Machine-learning estimates, not calculations

{"compound": "P63/mmc Lu(0001) on P63/mcm Hf5Ge3(0001)", "method": "ML-r2SCAN+rVV10", "work of separation [J m⁻²]": 2.9}
{"compound": "CdSnP2(110) covered by In(001)", "method": "ML-r2SCAN+rVV10", "remark": "this method failed a lab check: work of separation", "work of separation [J m⁻²]": 0.9}
{"compound": "I-4 Cu2ZnSnS4(100) on I-4 ZnGa2Se4(100)", "method": "ML-r2SCAN+rVV10", "work of separation [J m⁻²]": 1.1}
{"compound": "Ca4P2O(001) covered by CoPt(100)", "method": "ML-r2SCAN+rVV10", "remark": "this method failed a lab check: work of separation", "work of separation [J m⁻²]": 1.9}